Surrogate-model predictions

## orthorhombic CrB (010)/face-centered cubic Al (111) stack
ML-r2SCAN+rVV10 results
ideal work of separation: 4.31 J m⁻²

## TaN (11$\bar{2}$0) (P$\bar{6}$m2)/tetragonal TiGa$_{3}$ (112) stack
ML-r2SCAN+rVV10 results
ideal work of separation: 3.28 J m⁻²

## trigonal MgAl$_{2}$C$_{2}$ (0001)/tetragonal La$_{2}$Pd$_{2}$O$_{5}$ (100) stack
ML-r2SCAN+rVV10 results
ideal work of separation: 1.27 J m⁻²

## cubic Na$_{2}$S (111)/cubic BaSnO$_{3}$ (110) stack
ML-r2SCAN+rVV10 results
ideal work of separation: 0.56 J m⁻²